* amorphous Bi61Sn39 oxide: ML-DFT-r2SCAN (remark: a learned potential made the glass) low-frequency dielectric constant 21.6
* amorphous As0.38Se0.23Ge0.2Te0.19: ML-DFT-r2SCAN (remark: a learned potential made the glass) low-frequency dielectric constant 15.2
* amorphous Sb52Se42S6: ML-DFT-r2SCAN (remark: a learned potential made the glass) low-frequency dielectric constant 31.8
* amorphous Y0.36Al0.33Si0.31O1.66: ML-DFT-r2SCAN (remark: a learned potential made the glass) low-frequency dielectric constant 10.3